# Neural-network predictions for materials that may not exist (not calculations)

- PtNi$_{4}$GeO$_{8}$ in F$\bar{4}$3m, no. 216, neutral vacant oxygen site, O-rich: ML-r2SCAN+U defect formation energy 3.21 eV
- Ir$_{2}$Cs$_{3}$H$_{9}$ in P6$_{3}$/mmc, no. 194: ML-GW (G0W0 from r2SCAN) predicted band-gap energy 4.45 eV
- hexagonal ScB$_{2}$(11$\bar{2}$0) grown on Ruddlesden-Popper Ca$_{3}$Ti$_{2}$O$_{7}$(100): ML-r2SCAN+rVV10 (remark: this method failed a lab check) interface separation energy 1.91 J m⁻²
- Ga$_{6}$Tl$_{2}$Sb$_{7}$Se$_{8}$S$_{2}$ in P1, no. 1, vacant selenium site, in the growth that favours it most: ML-r2SCAN+rVV10 with HSE06 band edges (remark: further charges may be stable) E$_{form}$ (E$_{F}$ at midgap) 1.27 eV